These calculated values have been blurred a little, so none is exact

Compound, System, Method, Remark, Result
corundum (Al₂O₃), Zn_Al–C_O, approximate HSE06, C_O–Zn_Al(-3) has rearranged away from the named sites, "pair binding energy (n-type limit, EF = Ec, isolated defects minus complex) -0.13 eV"
wurtzite GaN, Zn_Ga–Ca_Ga, approximate HSE06, -, "pair binding energy (Ca_Ga⁰ + Zn_Ga⁻¹ ⇌ (Ca_Ga-Zn_Ga)⁻¹, isolated defects minus complex) 0.35 eV"